Surrogate-model predictions

With ML-predicted r2SCAN+rVV10, we obtain for the Cr5B3(101) (I4/mcm)/Ge(100) (Fd-3m) interface (remark: this method failed a lab check: work of separation) an ideal work of separation of 3 J m⁻².

With ML-predicted r2SCAN+rVV10, we obtain for the Ir(100) (Fm-3m)/Nb4O5(100) (P42/nmc) interface an ideal work of separation of 5.1 J m⁻².

With ML-predicted r2SCAN+rVV10, we obtain for Ba(110) in contact with rock salt-type NbN(001) (remark: this method has passed no lab check, and failed one on pairs that react) an ideal work of separation of 1.1 J m⁻².

With ML-predicted r2SCAN+rVV10, we obtain for the Pt(100) (Fm-3m)/Li(100) (Im-3m) interface an ideal work of separation of 4.1 J m⁻².

With ML-predicted r2SCAN+rVV10, we obtain for I4/mmm TiAl3(001) on P2/c GdTaO4(001) (remark: this method failed a lab check: work of separation) an ideal work of separation of 1.9 J m⁻².

With ML-predicted r2SCAN+rVV10, we obtain for the Ti2C(100) (Fd-3m)/YbIn(100) (Pm-3m) interface an ideal work of separation of 2.4 J m⁻².

With ML-predicted r2SCAN+rVV10, we obtain for the Co(100) (Fm-3m)/SrMg2As2(0001) (P-3m1) interface (remark: this method failed a lab check: work of separation) an ideal work of separation of 1.4 J m⁻².

With ML-predicted r2SCAN+rVV10, we obtain for the LaSe(100) (Fm-3m)/SrIn2O4(001) (Pnma) interface (remark: this method failed a lab check: work of separation) an ideal work of separation of 1.4 J m⁻².

With ML-predicted r2SCAN+rVV10, we obtain for the CoSi(111) (P213)/CuAl2(110) (I4/mcm) interface an ideal work of separation of 3.5 J m⁻².

Calculations on the NbIr3(111) (Pm-3m)/Al2O3(0001) (R-3c) interface with ML-predicted r2SCAN+rVV10 (remark: this method failed a lab check: work of separation) yield an ideal work of separation of 2.1 J m⁻².

With ML-predicted r2SCAN+rVV10, we obtain for Pd(001) on Sr-ended SrVO3(001) (cubic perovskite structure) (remark: this method has passed no lab check, and failed one on pairs that react) an ideal work of separation of 1.5 J m⁻².

With ML-predicted r2SCAN+rVV10, we obtain for the ScPt3(111) (Pm-3m)/NbIr3(110) (Pm-3m) interface an ideal work of separation of 4.3 J m⁻².

With ML-predicted r2SCAN+rVV10, we obtain for the Nb5Te4(110) (I4/m)/ZrS2(0001) (P-3m1) interface (remark: this method failed a lab check: work of separation) an ideal work of separation of 0.4 J m⁻².

Calculations on the MoP(10-10) (P-6m2)/CdZnTe2(001) (P-4m2) [zincblende (100)] interface with ML-predicted r2SCAN+rVV10 (remark: this method failed a lab check: work of separation) yield an ideal work of separation of 0.7 J m⁻².

Calculations on Pnnm CaBr2(010) on P63/mmc BaAgP(10-10) with ML-predicted r2SCAN+rVV10 yield an ideal work of separation of 0.4 J m⁻².

With ML-predicted r2SCAN+rVV10, we obtain for the Co(0001) (P63/mmc)/SrAg5(10-10) (P6/mmm) interface an ideal work of separation of 2.2 J m⁻².

Calculations on the CoPt(101) (P4/mmm)/Te(10-10) (P3121) interface with ML-predicted r2SCAN+rVV10 (remark: this method failed a lab check: work of separation) yield an ideal work of separation of 1.7 J m⁻².

With ML-predicted r2SCAN+rVV10, we obtain for the Rh(110) (Fm-3m)/LuS(100) (Fm-3m) interface an ideal work of separation of 3.6 J m⁻².

Calculations on the TiRe(100) (Pm-3m)/Hf2Si(001) (I4/mcm) interface with ML-predicted r2SCAN+rVV10 yield an ideal work of separation of 5.3 J m⁻².

With ML-predicted r2SCAN+rVV10, we obtain for Fm-3m PbTe(100) on R-3m BaNiF6(10-10) an ideal work of separation of 1 J m⁻².

Calculations on the SnO2(100) (P42/mnm)/GaBO3(10-11) (R-3c) interface with ML-predicted r2SCAN+rVV10 yield an ideal work of separation of 1.1 J m⁻².

With ML-predicted r2SCAN+rVV10, we obtain for Ca(001) in contact with Al-terminated 312 MAX-type Ti3AlC2(0001) (remark: this method has passed no lab check, and failed one on pairs that react) an ideal work of separation of 1.7 J m⁻².

With ML-predicted r2SCAN+rVV10, we obtain for C2/m Gd3BiO3(20-1) on I4/mmm Rb2HgO2(001) an ideal work of separation of 1 J m⁻².

With ML-predicted r2SCAN+rVV10, we obtain for the TaTe4(100) (P4/mcc)/MnPt(101) (P4/mmm) interface an ideal work of separation of 1.3 J m⁻².